ML-r2SCAN meta-GGA gives the (100) surface of La3Cu4Sb4O2 (I4/mmm) a surface energy of 0.75 J/m².

ML-r²SCAN+rVV10 gives Ni4As2O9 (P321) an energy of formation of -1.32 eV per atom.